Estimates, from a fitted model

Columns: ML-estimated fundamental gap [eV]; ML-estimated temperature of fusion [kelvins]; ML-estimated thermal conductivity [W/(cm K)]; ML-estimated bulk modulus K [GPa]; ML-estimated modulus of rigidity [GPa]
Ba0.75Eu0.25S [Fm-3m] 2.16 2083 0.0193 49 27.0
LiV<sub>0.99</sub>As<sub>0.01</sub>CuO<sub>4</sub> 2.20 1191 0.0271 90 48.3
K3CaMnN3 0.98 1069 0.0233 41 20.0
CdAlInS<sub>4</sub> 3.23 1379 0.0182 41 19.4
AlCoO<sub>3</sub> 2.43 1918 0.114 240 140
Rb<sub>2</sub>ScAgS<sub>3</sub> 2.53 1164 0.0086 34 17.5
SbAgOS0.98Se0.02 1.99 896 0.0050 40 18.0
La<sub>1.6</sub>Gd<sub>0.4</sub>MnCdO<sub>6</sub> 2.08 1844 0.0184 150 58
RbSb3F10 5.14 622 0.0083 20 11.6
Ti<sub>0.1</sub>CdS<sub>0.9</sub> 1.94 1394 0.0267 57 17.7
Zn4H6Se 3.14 654 0.0208 30 18.4
SrGa<sub>2</sub>S<sub>4</sub> 3.98 1394 0.0210 41 24.3
SnS<sub>1.84</sub>Se<sub>0.16</sub> 1.97 1002 0.0282 32 21.8
Bi<sub>2</sub>NiO<sub>4</sub> 2.48 1324 0.0200 66 30.3
Cd<sub>3</sub>N<sub>2</sub> 0.41 1177 0.065 110 41.5
Ba<sub>2</sub>ZnH<sub>6</sub>O<sub>6</sub> [P2<sub>1</sub>/c] 4.92 845 0.0152 40 20.5
BaZnSeF 2.82 1349 0.0171 52 27.1
AlAs<sub>0.2</sub>Sb<sub>0.8</sub> 1.58 1352 0.166 60 32.9
Tl<sub>2</sub>Sn<sub>3</sub>(SbS<sub>5</sub>)<sub>2</sub> 1.70 844 0.0081 23 14.5
Cd<sub>8</sub>Mg<sub>3</sub>Na<sub>2</sub>P<sub>6</sub>Sb<sub>2</sub> 0.98 1108 0.0135 52 23.1
Sr<sub>6</sub>Sb<sub>6</sub>Te<sub>9</sub>I<sub>2</sub>O<sub>11</sub> 1.42 1140 0.0096 37 18.6
Zn<sub>6</sub>Ge<sub>6</sub>Cl<sub>24</sub>H<sub>12</sub> 5.28 327 0.0125 12 6.3
BaIn<sub>2</sub>SiS<sub>6</sub> 3.10 1328 0.0077 38 19.9
Y(GaS<sub>2</sub>)<sub>3</sub> 2.90 1335 0.0137 52 25.4